formula & space group & case & functional & remark & result \\
\hline
PdMnNd2O6 & P2_1/c & - & ML-r²SCAN+U & - & bulk modulus B_0 172 GPa \\
orthorhombic Ba2ZnAs2(110)/monoclinic La2Si2O7(011) heterointerface & - & - & ML-r²SCAN+rVV10 with HSE06 band edges & - & valence-band offset (film minus the substrate) 3.88 eV \\
Bi4Te5Se & Cm & at 300 K & ML-r²SCAN+rVV10 & - & isotope-pure lattice thermal conductivity (LTC) 1.25 W/mK \\
CuIn7AlSc7Mg8 & C2 & - & ML-r²SCAN & - & bulk modulus B_0 61 GPa \\
VCsCdCl6 & P-1 & - & ML-HSE & - & estimated VBM–CBM gap 3.06 eV \\
Co12V3Sr4Na2O33 & P3m1 & - & ML-r²SCAN+U & without LO-TO splitting & top zone-centre optical mode 850 1/cm \\
CuZnV2 & C2/m & - & ML-r²SCAN & - & formation enthalpy -0.04 eV atom⁻¹ \\
Zr8Sr16Ba8S5O35(001) slab & Pma2 & from the bulk band edges & ML-HSE & - & ionization energy 3.75 eV \\
tetragonal Ga2AsP(112) [zincblende (110)]/tetragonal NiF2(100) heterointerface & - & - & ML-r²SCAN+rVV10 with HSE06 band edges & - & valence-band offset (film minus the substrate) 3.35 eV \\
pyrite-type PtAs2(100)/cubic InAs(110) heterointerface & - & - & ML-r²SCAN+rVV10 with HSE06 band edges & - & valence-band offset (film minus the substrate) 0.16 eV \\
Ti17.7Ta15.7O50.6N16 glass & - & - & an ML model of a learned potential & - & mass density 5.89 g cm⁻³ \\
VCr3AlTe8 & P-1 & - & ML-r²SCAN+rVV10 & - & bulk modulus B_0 43.6 GPa \\
CoTl4Sc2BaS7 & P1 & - & ML-HSE & - & high-frequency relative permittivity 6.99 \\
Pd3P2O6S2 & P-3m1 & at 300 K & ML-r²SCAN+rVV10 & - & isotope-pure lattice thermal conductivity (LTC) 3.3 W/mK \\
In0.75Ga0.25As0.25P0.75–AlAs heterointerface on GaAs(001) & - & - & ML-HSE06 + spin-orbit coupling & this method failed a lab check & conduction-band offset (second layer minus the first layer) 0.32 eV \\
Al4SiO8 & C2/m & Co on Al's site & ML-HSE & further charges may be stable & (+/0) level relative to the valence band maximum 0.55 eV \\
AlMgF5 & C222_1 & - & ML-r²SCAN & - & average electron effective mass 0.56 m₀ \\
Si26.7Al9.2Zr4O30.1N30.1 glass & - & - & ML-r²SCAN & a learned potential made the glass & static dielectric constant 8.8 \\
β-In0.25Ga1.75O3/β-Al0.25In0.5Ga1.25O3 on β-Al0.5In0.25Ga1.25O3(010) & - & - & an ML model of a dielectric-dependent hybrid + spin-orbit coupling & this method failed a lab check & valence-band offset (first layer minus the second layer) -0.17 eV \\
BaHf0.75Ti0.25O3–KNbO3 heterointerface on GdScO3(001) & - & - & an ML model of a dielectric-dependent hybrid + spin-orbit coupling & this method failed a lab check & conduction-band offset (second layer minus the first layer) -1.38 eV \\
Si(001) contacted by La4Rh3, with interfacial Ba & - & - & ML-r²SCAN & - & interfacial energy -0.32 J m-2 \\
germanium-arsenic-selenium glass (5 at.% Ge, 66 at.% As and 29 at.% Se) & - & - & an ML model of a learned potential & - & mass density 4.41 g cm⁻³ \\
Sr3Y11In11Ni8 & P-62c & - & ML-r²SCAN & - & shear modulus of elasticity 31.1 GPa \\
Sn8Te4Se3S & Pmc21 & - & ML-r²SCAN+rVV10 & - & κ_L (avg., isotopically pure, 300 K, r2SCAN-BTE) 0.92 W/mK \\